Rough figures, taken from calculations and perturbed at random.

The approximate HSE06 result for the pairing energy (positive = bound) for neutral defects of the (F_O–F_O) defect complex in hafnium zirconate (Pc, ordered alloy phase) is 0.32 eV.
[approximate HSE06] The pairing energy (positive = bound) for neutral defects for the (Sn_Si–Cu_i) defect complex in diamond cubic elemental silicon is -0.09 eV.
Result for boron incorporated on aluminum, gallium or indium sites at the interface between In0.5Al0.5As and the In0.5Ga0.5As(001) substrate (1.44·10¹⁴ at./cm²), approximate HSE06 level, segregation energy from bulk In0.5Ga0.5As: about 0.0 eV.
[approximate HSE06+SOC] The VBO (Hg0.5625Mg0.4375S0.75Te0.25 relative to Zn0.6875Mg0.3125Se0.625Te0.375) for Hg0.5625Mg0.4375S0.75Te0.25/Zn0.6875Mg0.3125Se0.625Te0.375 on InP(001) is about -0.21 eV.
[approximate r2SCAN] The lowest obtained energy ΔE_min at 5.03 Å defect spacing and charge +2, measured from the closest-pair configuration for F on O's site next to F on O's site in monoclinic ZrO2 (P21/c) is 0.14 eV.
Method: approximate r2SCAN; property: energy at the top of the highest solute-atom jump; structure: V_O-mediated N_O diffusion in titanium(IV) oxide (I41/amd, anatase, singly positive) (remark: The lowest form's or the saddle's largest moves, in the smaller cell and then in HSE06, add up to over 0.8 Å, so HSE06's value is less sure); value: 0.55 eV.
Result for Pt3Ga on Si(001) (remark: this method failed its lab check), approximate r2SCAN with HSE06 band edges level, electron Schottky barrier: about 0.6 eV.
With the approximate r2SCAN functional, the monovacancy formation energy for V_Cu-mediated Al_Cu diffusion in copper (Fm-3m, fcc) works out to about 1.19 eV.
For interstitial oxygen at the interface of silicon grown on (001)-oriented Si0.75Ge0.25 (1.66·10¹⁴ at./cm²) (remark: the alloy is an ordered stand-in; a nearly equal site gives another shift), we find the approximate HSE06 dopant energy in bulk Si relative to bulk Si0.75Ge0.25 to be about 0.10 eV.
Next is the (Mg_Zn–V_In) defect complex in indium gallium zinc oxide (P2/m, ordered alloy phase) (remark: the host may rearrange around Mg_Zn–v_In(0); Mg_Zn–v_In can rearrange into a lower defect; the host may rearrange around v_In(0)), where approximate HSE06 puts the pairing energy (positive = bound) for neutral defects at about -0.34 eV.
For the (B_Si–O_N) defect complex in disilicon dinitride oxide (Cmc21), the lowest obtained energy ΔE_min at 3.21 Å defect spacing and charge 0, measured from the closest-pair configuration at the approximate r2SCAN level of theory is 1.07 eV.
This section concerns the 2D heterostructure Mo0.5W0.5Te2/HfS2 (remark: unreliable, as it has next to no gap; this method failed a lab check: barrier for holes), whose VBO (HfS2 relative to Mo0.5W0.5Te2) in approximate r2SCAN+rVV10 with HSE06 band edges is about -1.57 eV.
For the monolayer HfSe2/AuIn2(111) interface (remark: this method failed a lab check: a barrier's change between two contacts, against spectra), the approximate r2SCAN+rVV10 with HSE06 band edges hole Schottky barrier is 1.3 eV.
The pairing energy (positive = bound) for Fermi level at the host's own trapped hole's level obtained with approximate HSE06 for the (F_i–H_i) defect complex in calcium difluoride (Fm-3m) (remark: the host may rearrange around F_i(+1)) is about -0.6 eV.
Estimated donor ionization energy (+/0) for the (Al_C–Ge_C) defect complex in cubic diamond (carbon) (approximate HSE06): about 2.87 eV.
The approximate r2SCAN prediction for the E_m (3D) of interstitial nitrogen (N_i) diffusion in lanthanum aluminum oxide (R-3c, rhombohedral, singly negative) is about 1.64 eV.
